Learned estimates of DFT results for known or invented materials

At the ML-DFT-HSE06 level, a (010)-oriented surface of copper tantalum telluride (Cu3TaTe4) in No. 7 (from the bulk band edges) shows an E_vac − E_VBM of 4.9 eV.

At the ML-r2SCAN+U level, the (100) surface of AgFe(TeO3)2 in Pna21 (from the bulk band edges) shows an E_vac − E_VBM of 6.9 eV.

According to ML-DFT-HSE06, the (11-1) surface of Ag8HfMo6O24 in C2/m (from the bulk band edges) has an E_vac − E_VBM of 7.1 eV.

According to ML-DFT-HSE06, a (101)-oriented surface of Hf2FePdSb2 (hafnium iron palladium antimonide) in No. 122 (from the bulk band edges) has an E_vac − E_VBM of 4.4 eV.

According to ML-DFT-HSE06, a Rb6(PO4)2·H2O(11-1) slab in No. 15 (from the bulk band edges) has an E_vac − E_VBM of 5.3 eV.

According to ML-r2SCAN+rVV10, the (0001) surface of HfP2Se6 in P-31c (from the bulk band edges) has an E_vac − E_VBM of 6.1 eV.

According to ML-DFT-HSE06, a (01-12)-oriented surface of Cs3LaAs2 (cesium lanthanum arsenide) in No. 164 (from the bulk band edges) has an E_vac − E_VBM of 2.4 eV.

According to ML-DFT-r2SCAN, a (10-11)-oriented surface of LiNbS2 (lithium niobium sulfide) in No. 194 (from the bulk band edges) has an E_vac − E_VBM of 3.9 eV.

At the ML-r2SCAN+rVV10 level, a (11-21)-oriented surface of CsNdTe2 (cesium neodymium telluride) in No. 183 (from the bulk band edges) (remark: 4f levels left out) shows an E_vac − E_VBM of 4.3 eV.

According to ML-DFT-HSE06, a K2TeSe2(100) slab in No. 36 (from the bulk band edges) has an E_vac − E_VBM of 5.3 eV.

At the ML-DFT-HSE06 level, the (100) surface of Ba3Ge2Cu2NiO10 in C2/m (from the bulk band edges) shows an E_vac − E_VBM of 5.6 eV.

According to ML-DFT-HSE06, a (001)-oriented surface of Fr4TiTe4 (francium titanium telluride) in No. 121 (from the bulk band edges) has an E_vac − E_VBM of 4.1 eV.

According to ML-DFT-HSE06, the (100) surface of Ti3Hf7O20 in Cmmm (from the bulk band edges) has an E_vac − E_VBM of 8.1 eV.

According to ML-DFT-r2SCAN, an orthorhombic barium vanadium sulfide(100) slab (from the bulk band edges) has an E_vac − E_VBM of 4.5 eV.

According to ML-r2SCAN+U, the (001) surface of RaY2(P2O7)2 in P-1 (from the bulk band edges) has an E_vac − E_VBM of 7.3 eV.

According to ML-DFT-HSE06, a Gd2SnAt2(10-11) slab in No. 164 (from the bulk band edges) has an E_vac − E_VBM of 4.3 eV.